{"compound": "Sc(0001) on top of PdSi(111)", "method": "ML-r2SCAN+rVV10", "remark": "this method failed a lab check", "work of separation [J/m²]": 3.76}
{"compound": "TiTa2O6", "space_group": "F222", "method": "ML-r2SCAN+U+rVV10", "predicted band gap [eV]": 0.35}
{"compound": "Lu2Ti4O11", "space_group": "C2/c", "system": "Nb(Ti)", "method": "ML-HSE06 hybrid DFT", "remark": "further charges may be stable", "transition level above valence band (0/-1) [eV]": 4.60}
{"compound": "Mg11Ga10", "space_group": "I4/mmm", "method": "ML-r2SCAN meta-GGA", "plasma frequency [eV]": 6.33}
{"compound": "VCo6Au", "space_group": "P4/mmm", "method": "ML-r2SCAN meta-GGA", "bulk modulus [GPa]": 186}
{"compound": "ZrC(100)–single-layer GaSe interface", "method": "ML-r2SCAN+rVV10", "unrelaxed work of separation [J/m²]": 0.48}
{"compound": "Pm-3m TbZn(110) on R3m CsGeI3(11-20)", "method": "ML-r2SCAN+rVV10", "remark": "this method failed a lab check", "work of separation [J/m²]": 1.21}
{"compound": "BaCa2Si6", "space_group": "C2/m", "method": "ML-r2SCAN meta-GGA", "formation energy [eV/atom]": -0.38}
{"compound": "Ga4AsP3", "space_group": "P-43m", "system": "Mn(Ga)", "method": "ML-r2SCAN with HSE06 band edges", "remark": "further charges may be stable", "transition level above valence band (0/-1) [eV]": 0.35}
{"compound": "Pd3Sn deposited on CdZnTe2(001)", "method": "ML-r2SCAN meta-GGA", "interface energy [J/m²]": 0.72}
{"compound": "glassy 78GeO2-13.4Al2O3-5.5B2O3-3Bi2O3 (mol%)", "method": "ML-r2SCAN+rVV10", "remark": "a learned potential made the glass", "density [g/cm³]": 3.75}
{"compound": "interface of CaZrxHf1−xO3 (x = 0.75) with SrxPb1−xTiO3 (x = 0.5) grown on SrTiO3(001)", "method": "an ML model of a dielectric-dependent hybrid with spin–orbit coupling", "remark": "this method failed a lab check", "hole barrier from the first layer into the second [eV]": -1.51}
{"compound": "amorphous Al46Si33V21 oxide", "method": "ML-HSE06 hybrid DFT", "remark": "a learned potential made the glass", "predicted gap with tail states [eV]": 4.28}
{"compound": "Sc6As2S", "space_group": "C2/m", "method": "ML-r2SCAN+rVV10", "bulk modulus [GPa]": 86}
{"compound": "Li5InO4", "space_group": "R3m", "method": "ML-r2SCAN meta-GGA", "formation energy [eV/atom]": -1.94}
{"compound": "B7H11CuI2N2", "space_group": "C2/m", "method": "ML-r2SCAN+rVV10", "mean electron effective mass [m_e]": 2.72}
{"compound": "amorphous SiO2–HfO2 dielectric stack incorporating a layer of Ba–Zr–O with cation fractions of 50% Ba and 50% Zr", "method": "ML-r2SCAN meta-GGA", "remark": "a learned potential made the glass; this method failed a lab check; the HfO2 is largely crystalline", "threshold shift [V]": -0.860}
{"compound": "As2Se3", "space_group": "P21/c", "system": "Be(As)", "method": "an ML model of the study of a defect (r2SCAN+rVV10, against HSE06's band edges, with one trapped carrier's self-interaction removed)", "remark": "further charges may be stable", "defect's formation energy in mid-gap, under the growth that favours it [eV]": 0.97}
{"compound": "amorphous Si49Mg26La25 oxide", "method": "ML-r2SCAN meta-GGA", "remark": "a learned potential made the glass", "formation energy [eV/atom]": -3.17}
{"compound": "ZrSi2 on Ge(001)", "method": "ML-r2SCAN with HSE06 band edges", "remark": "this method failed a lab check", "electron barrier [eV]": 0.46}
{"compound": "Ti2Mo3Si3", "space_group": "Ibam", "method": "ML-r2SCAN meta-GGA", "shear modulus [GPa]": 120}
{"compound": "glassy As18Sb14Te68", "method": "ML-HSE06 hybrid DFT", "remark": "a learned potential made the glass", "predicted gap without tail states [eV]": 1.18}
{"compound": "cubic KTaO3(110)/AlB2-type YbSi2(10-11) junction, coincidence cell 3", "method": "ML-r2SCAN+rVV10", "remark": "this method failed a lab check", "work of separation [J/m²]": 1.26}
{"compound": "amorphous Cu52Al48 oxide", "method": "ML-r2SCAN meta-GGA", "remark": "a learned potential made the glass", "static dielectric constant": 10.6}